amorphous Ge24Sn9S67 by ML-r²SCAN+rVV10 (remark: a learned potential made the glass) → material density 2.97 g/cc